ML-r2SCAN meta-GGA gives Ta8Al (R-3) a B0 of 192 GPa.
ML-r2SCAN meta-GGA gives Y3Pd4Al2 (C2/m) a B0 of 98 GPa.
ML-r2SCAN meta-GGA gives Ta11Ti3Si4C12 (Cmmm) a B0 of 270 GPa.
ML-r2SCAN meta-GGA gives Hf5Zr2Ti2N9 (Fddd) a B0 of 269 GPa.
ML-r2SCAN meta-GGA gives RuIrSb5Te (C2/m) a B0 of 101 GPa.
ML-r2SCAN meta-GGA predicts that Sc10NiRh12S (Cmmm) has a B0 of 156 GPa.
ML-r2SCAN+rVV10 gives Cs2SeS2 (Cmc21) a B0 of 18.0 GPa.
ML-r2SCAN+rVV10 predicts that Ta2V3Ru (P-3m1) has a B0 of 230 GPa.